Machine-learning estimates, not calculations

formula  space group  case  method  remark  result
hexagonal GaN  -  complex of a silicon atom occupying a nitrogen site and a Zr_Ga substitution  ML-estimated HSE06  -  binding energy (attraction positive) for Si_N(+1) + Zr_Ga(+1) → Si_N–Zr_Ga(+2) -0.39 eV
3C-SiC  -  Ag_Si substitution next to interstitial Fe  ML-predicted HSE06  shallow levels aren't counted  energy of the +1/0 transition above the valence band top 0.69 eV
TaN  P-6m2  vacancy-mediated Al diffusion, WC-type, on N's site, paired with a vacancy of N  ML-predicted r2SCAN  -  energy barrier for diffusion (excluding formation) 4.85 eV
rutile GeO2  P42/mnm  Si on Ge's site next to interstitial vanadium (V, which isn't a vacancy)  ML-predicted HSE06  -  binding energy (Si<sub>Ge</sub><sup>0</sup> + vanadium<sub>i</sub><sup>+</sup> -> (Si<sub>Ge</sub>–vanadium<sub>i</sub>)<sup>+</sup>, > 0 is attractive) 0.26 eV
zinc-blende ZnS  -  Re on Zn's site next to Ta on Zn's site  surrogate HSE06  -  fixed-charge binding energy for Re_Zn(0) + Ta_Zn(+1) → Re_Zn–Ta_Zn(+1) 0.29 eV
h-BN  P63/mmc  Sr substituting for B adjacent to the Na_i defect  surrogate HSE06  -  energy released by the reaction Sr_B(-1) + Na_i(+1) → Sr_B–Na_i(0) 2.36 eV
wurtzite AlN  -  Na on the Al sublattice adjacent to In at a site normally held by Al  estimated HSE06  shallow levels aren't counted  +1/0 level relative to the VBM 0.43 eV
silicon  -  nearest-neighbour pair of the V_Si defect and an extra Co atom between lattice sites  ML-estimated HSE06  shallow levels aren't counted  ε(-1/-2) referenced to the valence band edge 1.11 eV
monoclinic HfO2  -  Fe_i-H_i pair  surrogate HSE06  -  binding energy (positive if they attract) (Fe_i(0) + H_i(-1) → Fe_i–H_i(-1)) 0.32 eV
bixbyite Y2O3  -  Ga_Y-O_i complex  estimated HSE06  -  energy released by the reaction Ga_Y(0) + O_i(-2) → Ga_Y–O_i(-2) 0.28 eV
fluorite CeO2  -  Cd on Ce's site next to interstitial Mn  ML-predicted HSE06  shallow levels aren't counted  location of ε(+3/+2) above the valence band edge 1.04 eV
rutile TiO2  -  nearest-neighbour configuration of a single Ti atom replacing O and an extra Cr atom between lattice sites  ML-estimated HSE06  -  pair binding energy (Ti_O(0) + Cr_i(0) → Ti_O–Cr_i(0)) 1.07 eV
tetragonal SrTiO3  I4/mcm  Fe on the Ti sublattice immediately neighbouring the Cu-on-Ti substitution  ML-predicted HSE06  shallow levels aren't counted  thermodynamic charge transition level (0/-2) from the valence band 0.92 eV
hcp Ti  -  Ti-site Sr with an adjacent Ti vacancy  surrogate r2SCAN  -  migration enthalpy 1.09 eV
bixbyite In2O3  Ia-3  substitutional Hf on the In site immediately neighbouring W occupying one In site  estimated HSE06  shallow levels aren't counted  transition level for +4/+3 relative to the VBM 2.22 eV
α-Al2O3  R-3c  nearest-neighbor pair of an extra, interstitial Li atom and Sn replacing an Al atom  ML-estimated HSE06  -  neutral complex dissociation energy 3.23 eV
fluorite CaF2  -  vacancy of Ca next to interstitial C  surrogate HSE06  shallow levels aren't counted  position of the 0/-1 level above the VBM 5.39 eV
alpha-quartz SiO2  P3221  complex of a Mg_Si substitution and a Cu interstitial  ML-estimated HSE06  -  binding energy (positive if they attract) (Mg_Si(-2) + Cu_i(+1) → Mg_Si–Cu_i(-1)) 2.9 eV
zinc-blende GaAs  F-43m  nearest-neighbor pair of Sc at a Ga site and Sc replacing a Ga atom  ML-estimated HSE06  -  binding energy with the Fermi level at the valence band's top 0 eV
Si2N2O  Cmc21  nearest-neighbour configuration of the Na interstitial and one Nb atom in place of a host Si atom  ML-predicted HSE06  -  reaction energy gain for Nb_Si(-1) + Na_i(+1) → Nb_Si–Na_i(0) 1.36 eV
m-ZrO2  -  nearest-neighbour configuration of substitutional Ga on the Zr site and a single Na interstitial  surrogate HSE06  -  binding energy of the pair in charge state +2 0.47 eV
litharge-type SnO  -  C atom occupying an O site paired with Li replacing a Sn atom  ML-predicted HSE06  -  stabilization energy of the pair in C_O(+4) + Li_Sn(-1) → C_O–Li_Sn(+3) 1.96 eV
c-BAs  -  Al_B-Cu_i complex  ML-estimated HSE06  shallow levels aren't counted  transition level above valence band (+1/-1) 1.7 eV
bulk 2H-WS2  -  Nb substituting for W next to a P atom occupying a W site  ML-predicted HSE06  -  association energy for Nb_W(-1) + P_W(0) → Nb_W–P_W(-1) 0 eV
ZnO  -  As_O–V_O pair, q = +1, wurtzite  ML-estimated HSE06  -  diffusion barrier 2.08 eV
InGaZnO4  P2/m  nearest-neighbor pair of interstitial Na and a Cr atom at an interstitial site, an ordered alloy  ML-estimated HSE06  -  complex binding energy for total charge +1 0.26 eV
rutile SnO2  -  substitutional F on the O site in the first coordination shell of Ca at a site normally held by Sn  ML-HSE06  shallow levels aren't counted  0/-1 level relative to the VBM 0.91 eV
zinc-blende AlAs  F-43m  O_As-F_i complex  ML-HSE06  -  binding energy associated with O_As(+1) + F_i(-1) → O_As–F_i(0) 1.57 eV
diamond (C)  -  complex of the Cu interstitial and an interstitial C atom at nearest-neighbour separation  surrogate HSE06  -  complex binding energy, C_i(0) + Cu_i(0) → C_i–Cu_i(0) 3.78 eV
beta-silicon nitride  P6₃/m, No. 176  complex of the Si vacancy and a vanadium interstitial  ML-estimated hybrid DFT (HSE06)  -  binding energy (positive if they attract) (v_Si(-4) + vanadium_i(+1) → v_Si–vanadium_i(-3)) 5.25 eV
InP  -  W_i^+2, zinc-blende  estimated r2SCAN  -  diffusion barrier 1.31 eV
bulk 2H-WSe2  -  1NN complex of the Sc-on-W substitution with Re occupying one W site  estimated HSE06  -  binding energy for Re_W(+1) + Sc_W(-2) → Re_W–Sc_W(-1) 0.92 eV